This document contains no calculations or measurements, only machine-learned estimates of what each named method would give. Some random noise has been added.

The estimated r2SCAN best-site segregation energy for ZrGe2 on Si(001) with one Au atom in an interstitial position at the interface (remark: an idealized interface) is about -2.5 eV.
Note on one Ru atom in an interstitial position placed at the CoSi-on-Si(111) interface (remark: an idealized interface): energy of segregation (dopant at the optimal interface site minus dopant in the semiconductor) with estimated r2SCAN is about -2.1 eV.
Turning to Li at an interstitial site at the interface between amorphous HfTiO4 and Si(001) (remark: an idealized interface; a learned potential made the glass), the estimated r2SCAN interfacial segregation energy (energy at the preferred interface site, taking the semiconductor interior as zero) amounts to -1.61 eV.
For the solute segregation energy (energy with the dopant at its preferred interface site less that with it in the semiconductor) for an interstitial W atom where LaGe meets Si(111) (remark: an idealized interface), the estimated r2SCAN value is about -0.8 eV.
Next is Al (fcc) on SiGe(110) with In on a host lattice site at the interface (remark: an idealized interface), where estimated r2SCAN puts the segregation energy (minimum dopant energy over interface sites minus its energy within the semiconductor) at -0.7 eV.
With exchange and correlation described by estimated r2SCAN, the interface segregation energy for the amorphous Ga2O3/Si3Ge(001) heterointerface hosting the N-on-Si substitution (remark: an idealized interface; a learned potential made the glass) is about -1.19 eV.
Note that the estimated r2SCAN bulk-to-interface segregation energy for the H interstitial at the Si(110) face beneath a layer of BaGe6 (relaxed from COD 4341768) (remark: an idealized interface) is -0.5 eV.
At the estimated r2SCAN level, the segregation energy (dopant energy at the best interface site minus that inside the semiconductor) for the Ir2Si/Si(110) heterointerface hosting an interstitial Al atom (remark: an idealized interface) is about -3.19 eV.
For Ga at a site normally held by Ge at an interface site in the Gd5Si3/Ge(111) stack (remark: an idealized interface), estimated r2SCAN gives the energy of segregation (dopant at the optimal interface site minus dopant in the semiconductor) as -0.6 eV.
The segregation energy per dopant atom for P occupying one Si site where PdSi (MnP type) meets Si(110) (remark: an idealized interface), according to estimated r2SCAN, is -0.8 eV.
